Surrogate-model predictions

Crystal & Symmetry & System & Theory & Remark & Result \\
\hline
alpha-Al2O3 & R-3c & Be on the Al sublattice adjacent to the Cl-on-O substitution & surrogate HSE06 & shallow levels aren't counted & +2/+1 thermodynamic level (from VBM) 0.79 eV \\
HfZrO4 & Pc & F_O substitution paired with a P_Zr substitution, an ordered alloy & estimated HSE06 & shallow levels aren't counted & ε(-2/-4) above the valence band maximum 5.14 eV \\
anatase TiO2 & - & substitutional Li on the Ti sublattice paired with a C interstitial & ML-estimated HSE06 & shallow levels aren't counted & +3/+1 ionization level above the VBM 1.11 eV \\
HfSiO4 & I41/amd & Sr at a Si site paired with Ti in place of one Hf atom & estimated HSE06 & shallow levels aren't counted & E(-1/-2) − E_VBM 2.32 eV \\
beta-Ga2O3 & C2/m & N replacing an O atom next to Sb at a Ga site & ML-predicted HSE06 & shallow levels aren't counted & +3/+2 thermodynamic level (from VBM) 0.78 eV \\
wurtzite AlN & - & one Sn atom in place of a host Al atom directly beside Zn occupying one Al site & estimated HSE06 & shallow levels aren't counted & transition level for +1/0 relative to the VBM 0.41 eV \\
bixbyite In2O3 & Ia-3 & Ge_In-P_O complex & ML-estimated HSE06 & shallow levels aren't counted & +2/0 charge-state transition energy above the VBM 1.89 eV \\
bixbyite Y2O3 & - & As_O-Zn_Y pair & ML-estimated HSE06 & shallow levels aren't counted & (+4/+2) level measured from the valence band maximum 1.4 eV \\